# Output of a DFT surrogate for possibly hypothetical materials

- PdPb2 on AlN(000-1): ML-r²SCAN with HSE06 band edges (remark: this method failed a lab check) n-type Schottky barrier 3.75 eV
- Se₀.₅₄Ge₀.₁₈Sb₀.₁₆Ga₀.₁₂ glass: an ML model of a learned potential mass density ρ_m 4.91 g/cm^3
- AgScSe₃Sr(011) surface (Cmcm), from the bulk band edges: ML-r2SCAN valence band maximum below the vacuum level 5.37 eV
- amorphous SiO2/HfO2 with an oxide layer of 75% V and 25% Rb: ML-r2SCAN (remark: a learned potential made the glass; this method failed a lab check; the HfO2 is largely crystalline) ΔV_th -0.885 V
- Na₅S₃Se₂Te₅Tl₁₀ (P2₁/m): ML-r2SCAN plasma frequency 1.55 eV
- IKLa₇O₃₂Ta₇ (P1): ML-r²SCANh estimated E_g 4.07 eV
- CrFeIr₂(111) surface (Pmmm): ML-RPBE CO adsorption energy (RPBE) -1.80 eV
- CrCo5As (P4/mmm): ML-r2SCAN estimated E_g 0.00 eV
- ScPd/Si(111) stack, with S segregated at the interface: ML-r2SCAN energy per unit interface area -0.29 J/m²
- AlW–amorphous HfO₂ interface: ML-r2SCAN (remark: a learned potential made the glass) unrelaxed work of adhesion 2.19 J/m²
- Bi₂Sc₃Zr₆ (C2/m): ML-r2SCAN electrical resistivity at 300 K 127 μΩ·cm
- AuCu₃/AlN(101̄0) stack: ML-r2SCAN energy per unit interface area 2.15 J/m²
- CrNbO₆Ti (P4₂nm): ML-HSE06 estimated E_g 3.23 eV
- C₁₂H₃₀IKN₆O₆ (R3̄): ML-HSE06 estimated E_g 5.31 eV
- Cr₂Mg₂S₅ (C2/m): ML-r²SCAN+rVV10 effective mass of holes 1.69 m_0
- BeCrFeO₄ (C222₁): ML-r²SCAN+U effective mass of holes 4.4 m_0
- BiMgO₁₂P₃Ti (R3c): ML-r2SCAN CBM effective mass 15.4 m_0
- Cu₂Sb/Si(110) stack: ML-r²SCAN with HSE06 band edges (remark: this method failed a lab check) n-type Schottky barrier 0.58 eV
- Sb2(SO4)3 (P21/c): ML-HSE06 (remark: without LO-TO splitting) highest-frequency Γ mode without LO–TO splitting 1326 cm⁻¹
- Ac₂Ru (Pnma): ML-r2SCAN compression modulus 37.5 GPa
- Ca₃Cd₂Ga₉Ge₃Rh (Pm), neutral point defect Vac_Ge, Ge-rich conditions: ML-r2SCAN formation energy E_f 0.99 eV
- LiS₂Tl (I4̄2d): ML-r²SCAN, without spin-orbit coupling, over all directions CBM effective mass 0.29 m_0
- S₃Sb₂SeTl₂ (P1̄): ML-r2SCAN E_form -0.38 eV per atom
- Pt(001) in contact with Ta₂C(0001): ML-r²SCAN+rVV10 (remark: this method failed a lab check) interface separation energy 6.35 J/m²